Neither calculated nor measured, every value below is a machine-learned model's estimate of what the named method would find. Some random noise has been added.

If ML-estimated HSE06 is used for interstitial Cr next to the Bi-on-O substitution in ZrO2 (P21/c), the resulting pair binding energy (energy of the isolated neutral defects minus that of the neutral pair) is 2.7 eV.
In the case of the Cr(110)/rock salt-type MgO(110) interface after the addition of Ti at a coverage of 1/3 ML (remark: this method failed a lab check: a work of adhesion's change between two substrates), the relaxed work of separation from ML-estimated r2SCAN+rVV10 is 3.0 J/m2.
Based on ML-estimated HSE06, the binding energy for C on the O sublattice in the first coordination shell of the Zr_Al substitutional defect in Al2O3 (C2/m) (remark: all defects neutral) is estimated at 2.9 eV.
Estimated interstitial binding energy (relative to the existing neutral cluster and a distant neutral interstitial, positive if bound) for the defect in Si (Fd-3m) made by adding an interstitial Zn atom to a monovacancy with two As substituted in its first shell (ML-estimated HSE06): 4.3 eV.
The predicted dopant segregation energy for interstitial Au located at the Si(111)/Mg boundary (remark: an idealized interface), using ML-estimated r2SCAN, is -3.5 eV.
The value we adopt for the ML-estimated HSE06 neutral binding energy (referenced to the two isolated neutral defects, positive if pairing is favoured) of a pair of adjacent defects in TiO2 (I41/amd) comprising one F atom in an interstitial position and an extra Cl atom between lattice sites is 0.9 eV.
At the ML-estimated HSE06 level, the pair binding strength (energy by which the neutral pair lies below its separate neutral constituents) for the nearest-neighbour pair of As occupying one Se site and Ag at a site normally held by Zn in zinc-blende ZnSe is 0.4 eV.
Here the complex binding energy (sum of the two neutral formation energies minus that of the neutral pair) for Pt substituting for Zr adjacent to an extra F atom between lattice sites in Hf0.5Zr0.5O2 in hafnia's polar orthorhombic form, with Hf and Zr in alternate (001) planes is given by ML-estimated HSE06 as about 0.94 eV.
ML-estimated r2SCAN predicts the segregation energy (energy change on moving the dopant from inside the semiconductor to its most stable interface site) for a single N atom replacing Si at the Si(001) face beneath a layer of Au2Ga (remark: an idealized interface) to be about -1.1 eV.
For the separation energy per unit area (after relaxation, impurity kept on the side that minimizes the energy) for Cu(111) on MoSi-ended Mo3Si(001) (A15 structure) with 5.3 O atoms per square nanometre trapped beneath the film (remark: not checked against measurements), the ML-estimated r2SCAN value is 1.7 J/m2.
The ML-estimated r2SCAN prediction for the bulk-to-interface transfer energy (dopant energy at the best interface site minus that in the semiconductor) of the Li_i defect at an interface site in the GdSi (FeB type)/SiGe(110) stack (remark: an idealized interface) is -0.25 eV.
What does ML-estimated r2SCAN give for the dopant segregation energy (best interface site relative to the semiconductor interior, negative if the interface is preferred) of one Se atom in place of a host Si atom placed at the amorphous HfO2-on-Si3Ge(001) interface (remark: an idealized interface; a learned potential made the glass)? -0.80 eV.
With the ML-estimated r2SCAN functional, the interface segregation energy (referenced to the dopant inside the semiconductor, negative if the best interface site attracts it) for the YGa2/Si(001) interface with an extra vanadium atom between lattice sites (remark: an idealized interface) works out to -1.95 eV.
The interfacial work of separation that ML-estimated r2SCAN+rVV10 assigns to the Ru(0001)/Sr-ended SrSnO3(010) (orthorhombic perovskite structure) boundary decorated with 6.1 atoms/nm² of S (remark: this method failed a lab check: a work of adhesion's change between two substrates) is 0.7 J/m².
For the pair dissociation energy (energy needed to split the neutral pair into isolated neutral defects) of an interstitial Ta atom and a single Si atom replacing As side by side in zinc-blende BAs, ML-estimated HSE06 yields 2.3 eV.
Turning to substitutional Na on the Ti site next to the C interstitial in anatase TiO2, the ML-estimated HSE06 defect-pair binding energy (all species neutral, positive for attraction) amounts to 4.1 eV.
